Estimates from a network trained on simulations for materials that may not exist (not simulated directly):

With ML-HSE06, on the structure from r2SCAN, we obtain for SrTi(AsO4)2 (space group C2/m) an electronic permittivity in HSE06 of 3.32. Calculations on Sr(OH)Cl (space group Pnma) with ML-DFT-HSE06 yield an electronic permittivity of 2.65. With ML-DFT-HSE06, we obtain for LiTbMgGeS2O2 (space group P-1, #2) an electronic permittivity of 5.35. With ML-DFT-HSE06, we obtain for Zr2TiO6 (space group P-31m) an electronic permittivity of 5.17. With ML-DFT-r2SCAN, we obtain for Mn7V5O16 (space group P-42m) an electronic permittivity of 6.10. Calculations on the sodium iodide Na7I8 (space group P31c, #159) with ML-DFT-r2SCAN yield an electronic permittivity of 3.15. With ML-DFT-r2SCAN, we obtain for the chromium indium selenide CrInSe2 (space group R-3m, #166) an electronic permittivity by r2SCAN of 14.0. With ML-DFT-HSE06, we obtain for RbNaMo2O6F2 (space group P-1) an electronic permittivity of 2.80. Calculations on Ba4SrCaTe3S3 (space group P-3m1, #164) with ML-DFT-r2SCAN yield an electronic permittivity by r2SCAN of 5.04. With ML-DFT-r2SCAN, we obtain for MgCd3Te4 (space group Pmn21) an electronic permittivity by r2SCAN of 6.51. Calculations on KSn(HPO4)F (space group P-1, #2) with ML-r2SCAN and r2SCAN+rVV10 yield an electronic permittivity of 2.86. With ML-r2SCAN and HSE06, we obtain for the lithium copper fluoride LiCuF3 (space group I4/mcm, #140) an electronic permittivity of 2.34. With ML-DFT-r2SCAN, we obtain for K2NaY2(PO4)3 (space group I4_1/acd, #142) an electronic permittivity by r2SCAN of 2.75. With ML-DFT-r2SCAN, we obtain for Rb4LiGeO3(NH)(NH2) (space group P-1, #2) an electronic permittivity by r2SCAN of 2.79. With ML-DFT-HSE06, we obtain for the potassium strontium fluoride KSr2F12 (space group P-1, #2) an electronic permittivity of 2.49. Calculations on CaY2Ag2O5 (space group P21/m) with ML-DFT-HSE06 yield an electronic permittivity of 4.01. Calculations on In2Ga3O6N (space group R3m, #160) with ML-DFT-r2SCAN yield an electronic permittivity by r2SCAN of 4.36. With ML-DFT-r2SCAN, we obtain for the sodium thallium silver fluoride Na2TlAgF6 (space group P2_1/c, #14) an electronic permittivity by r2SCAN of 2.78. With ML-DFT-r2SCAN, we obtain for (NO2)AlF4 (space group P21/c) an electronic permittivity by r2SCAN of 2.10. Calculations on V(AsO3)(O2) (space group Cc) with ML-DFT-r2SCAN yield an electronic permittivity by r2SCAN of 3.95. Calculations on Ba2TiSi3O10 (space group P21) with ML-DFT-r2SCAN yield an electronic permittivity by r2SCAN of 2.98. Calculations on GaTi2TaO8 (space group P2/c) with ML-DFT-HSE06 yield an electronic permittivity of 5.09. Calculations on TlScS2 (space group R-3m) with ML-DFT-HSE06 yield an electronic permittivity of 7.46. With ML-DFT-HSE06, we obtain for Cs2ZnBr4 (caesium tetrabromozincate) (space group Pmm2, #25) an electronic permittivity of 2.80.